Machine-learning estimates, not calculations

surrogate r2SCAN+rVV10 run on P-3m1 La2O3(01-11)/Fm-3m Li2Te(111) junction finished: work of separation per unit area = 0.7 J m⁻²
surrogate r2SCAN+rVV10 run on Im-3m Li(100)/P6_3/mmc Zr(10-10) junction finished: work of separation per unit area = 1.75 J m⁻²
surrogate r2SCAN+rVV10 run on F-43m BN(100)/I-42d CdGeAs2(100) junction finished: work of separation per unit area = 1.13 J m⁻²
surrogate r2SCAN+rVV10 run on Fm-3m Co(100) on I4/mcm Nb5Si3(110) finished: work of separation per unit area = 4.41 J m⁻²
surrogate r2SCAN+rVV10 run on I4/mmm SrGa4(101) on R-3m Bi2Te3(0001) (remark: this method failed a lab check: work of separation) finished: work of separation per unit area = 0.77 J m⁻²
surrogate r2SCAN+rVV10 run on Pm-3m VIr3(111) on P-62m Pd2Si(11-21) finished: work of separation per unit area = 4.2 J m⁻²
surrogate r2SCAN+rVV10 run on CuAl2-type Ni2B(101)–Cd(0001) interface (remark: this method has passed no lab check, and failed one on pairs that react) finished: interface separation energy = 2.48 J m⁻²
surrogate r2SCAN+rVV10 run on Fd-3m Pd13Te3(111)/P6/mmm YCu5(0001) junction finished: work of separation per unit area = 3.71 J m⁻²
surrogate r2SCAN+rVV10 run on R-3m KPrO2(10-14)/I-42d AgAlS2(101) junction finished: work of separation per unit area = 0.73 J m⁻²
surrogate r2SCAN+rVV10 run on Im-3m Na(100) on Fm-3m BaS(100) (remark: this method failed a lab check: work of separation) finished: work of separation per unit area = 0.3 J m⁻²
surrogate r2SCAN+rVV10 run on P6_3/mmc MnSb(10-10)/I4/mmm Pt2Si(112) junction finished: work of separation per unit area = 2.31 J m⁻²
surrogate r2SCAN+rVV10 run on rock salt-type BaO(001)–Mg(0001) interface (remark: this method failed a lab check: a work of adhesion's change between two substrates) finished: interface separation energy = 0.63 J m⁻²